Output of a DFT surrogate for known or invented materials (not calculations):

Q: What does ML-r2SCAN+rVV10 give for CuPd(110) in contact with Mo2N(001) (remark: this method failed a lab check)?
A: The work of separation is 3.33 J/m².

Task: estimate the ML-r2SCAN+rVV10 result for Pt(111) in contact with MgTiO3(0001) (remark: this method failed a lab check).
Answer: work of separation 0.88 J/m²

Task: estimate the ML-r2SCAN+rVV10 result for CuZn(110) in contact with LiYF4(101) (remark: this method failed a lab check).
Answer: work of separation 0.38 J/m²

Q: What does ML-r2SCAN+rVV10 give for CuAu(101) on Si-ended La2SiO5(010) (X1 oxyorthosilicate structure) (remark: this method failed a lab check)?
A: The work of separation is 0.79 J/m².

Task: estimate the ML-r2SCAN+rVV10 result for NiAl(110) in contact with YB-terminated YB2(11−21) (remark: this method failed a lab check).
Answer: work of separation 2.77 J/m²

Q: What does ML-r2SCAN+rVV10 give for Pd(111) in contact with ε-TaN-structured TaN(11−20) (remark: this method failed a lab check)?
A: The work of separation is 2.60 J/m².

Q: What does ML-r2SCAN+rVV10 give for RuAl(110) on YVO4(100) (zircon structure) (remark: this method failed a lab check)?
A: The work of separation is 0.99 J/m².

Task: estimate the ML-r2SCAN+rVV10 result for Rh(001) on WB(112) (α-MoB structure) (remark: this method failed a lab check).
Answer: work of separation 5.11 J/m²

Q: What does ML-r2SCAN+rVV10 give for Pb(001) in contact with MgTiO3(0001) (remark: this method failed a lab check)?
A: The work of separation is 0.50 J/m².

Task: estimate the ML-r2SCAN+rVV10 result for Sb(0001) on MoN(10−11) (δ-MoN structure) (remark: this method failed a lab check).
Answer: work of separation 1.42 J/m²

Q: What does ML-r2SCAN+rVV10 give for Fe(110) in contact with SrO(110) (remark: this method failed a lab check)?
A: The work of separation is 1.71 J/m².

Q: What does ML-r2SCAN+rVV10 give for Nb(110) on YF3(001) (β-YF3 structure) (remark: this method failed a lab check)?
A: The work of separation is 1.01 J/m².

Q: What does ML-r2SCAN+rVV10 give for Rh(111) on MoB2(10−14) (rhombohedral MoB2 structure) (remark: this method failed a lab check)?
A: The work of separation is 4.34 J/m².

Q: What does ML-r2SCAN+rVV10 give for Pb(111) on MgF2(101) (rutile structure) (remark: this method failed a lab check)?
A: The work of separation is 0.29 J/m².

Q: What does ML-r2SCAN+rVV10 give for Ba(110) on AlPO4(10−12) (berlinite structure) (remark: this method failed a lab check)?
A: The work of separation is 1.20 J/m².

Task: estimate the ML-r2SCAN+rVV10 result for In(101) on PdCoO2(01−12) (delafossite structure) (remark: this method failed a lab check).
Answer: work of separation 1.65 J/m²